Estimated by a model fitted to DFT

At the ML-HSE06 level, a Cu interstitial paired with a H atom at an interstitial site in SiGe, ordered as zinc blende (the real alloy is random) shows a binding energy with the Fermi level at the conduction band's bottom of 0.72 eV.
At the ML-estimated HSE06 level, a complex of a single Se atom replacing O and C substituting for O at nearest-neighbour separation in bixbyite In2O3 (Ia-3) shows a neutral-state association energy of 0.86 eV.
At the estimated HSE06 level, Ca at a site normally held by Zr in the first coordination shell of P substituting for Zr in monoclinic ZrO2 shows a binding energy (positive if they attract) (Fermi level at the host's own trapped hole's level) of 0.83 eV.
At the estimated HSE06 level, Ca on Sn's site next to Li on Sn's site in rutile SnO2 shows a binding energy for Ca_Sn(-2) + Li_Sn(-1) → Ca_Sn–Li_Sn(-3) of 0.29 eV.
According to estimated HSE06, one Sn atom in place of a host Hf atom directly beside Li occupying one Hf site in polar orthorhombic HfO2 has a binding energy associated with Li_Hf(0) + Sn_Hf(0) → Li_Hf–Sn_Hf(0) of 0.36 eV.
At the estimated HSE06 level, the first-neighbour pair formed by the Ca-on-Zn substitution and a vacancy on the Zn sublattice in wurtzite ZnO (P63mc) shows a charge-neutral pair binding energy of 0.41 eV.
At the ML-predicted HSE06 level, a nearest-neighbor pair of Mo on the Ga site and an In atom occupying a Ga site in zinc-blende GaAs shows a binding energy when E_F lies at mid-gap of 0.05 eV.
At the ML-predicted HSE06 level, Nb on the Al sublattice with Be occupying one Al site as its nearest neighbour in corundum (Al2O3) shows a charge-conserving binding energy for Be_Al(-1) + Nb_Al(+1) → Be_Al–Nb_Al(0) of 0.75 eV.
According to ML-HSE06, a cobalt interstitial beside lutetium at a silicon site in diamond cubic Si has a pair binding energy (Lu_Si(-1) + Co_i(+1) → Lu_Si–Co_i(0)) of 0.75 eV.
At the ML-predicted HSE06 level, In occupying one Ge site immediately neighbouring one Al atom in place of a host Ge atom in quartz-type GeO2 shows a binding energy (positive if they attract) (Al_Ge(-1) + In_Ge(-1) → Al_Ge–In_Ge(-2)) of -0.9 eV.
According to estimated HSE06, the H interstitial in the first coordination shell of the Cr_i defect in α-quartz SiO2 (P3221) has a pair binding energy at total charge +2 of -0.96 eV.
At the ML-predicted HSE06 level, a complex of the Ga-on-P substitution and Sn occupying one In site at nearest-neighbour separation in zinc-blende InP shows a binding energy, neutral complex from neutral partners of 1.31 eV.
At the estimated HSE06 level, a nearest-neighbor pair of a beryllium atom at an interstitial site and chlorine at a carbon site in 4H-SiC (P63mc) shows a binding energy (attraction positive) for Cl_C(0) + Be_i(0) → Cl_C–Be_i(0) of 1.28 eV.
According to surrogate HSE06, the I_O-Mg_Si complex in sinoite (Si2N2O) has a charge-conserving binding energy for I_O(+1) + Mg_Si(-1) → I_O–Mg_Si(0) of 2.45 eV.
According to ML-HSE06, the Cl_N substitutional defect directly beside substitutional C on the N site in h-BN has a binding energy evaluated at mid-gap of 2.41 eV.
According to ML-predicted HSE06, Hf on Al's site next to P on Al's site in wurtzite AlN has an energy lowering upon pairing, Hf_Al(+1) + P_Al(+2) → Hf_Al–P_Al(+3) of -0.93 eV.
At the ML-estimated HSE06 level, a P_O substitution beside Mo substituting for Ga in β-Ga2O3 shows a pair binding energy for a Fermi level at the host's own trapped hole's level of -3.4 eV.
According to surrogate HSE06, Zn on B's site next to interstitial H in zinc-blende BAs has a neutral binding energy of 1.8 eV.
At the ML-HSE06 level, a vacancy of Sc next to interstitial Cl in C-type Sc2O3 shows a stabilization energy of the pair in v_Sc(-3) + Cl_i(+1) → v_Sc–Cl_i(-2) of 2.61 eV.
According to ML-predicted HSE06, the Cu_Ga substitutional defect in the first coordination shell of substitutional O on the N site in wurtzite GaN has a neutral binding energy of 3.51 eV.
According to ML-HSE06, Be at an interstitial site as a nearest neighbour of interstitial F in anatase TiO2 has a neutral complex dissociation energy of 2.89 eV.
According to surrogate HSE06, the 1NN complex of a single Ge atom replacing C with Te at a site normally held by C in diamond (C) has a charge-neutral pair binding energy of -1.13 eV.
At the surrogate HSE06 level, B on Si's site next to interstitial Be in HfSiO4 (I41/amd) shows a binding energy, neutral complex from neutral partners of 4.26 eV.
According to surrogate HSE06, the 1NN complex of interstitial C with a single Y atom replacing Mg in MgO (Fm-3m) has a binding energy for Y_Mg(+1) + C_i(+4) → Y_Mg–C_i(+5) of -2.01 eV.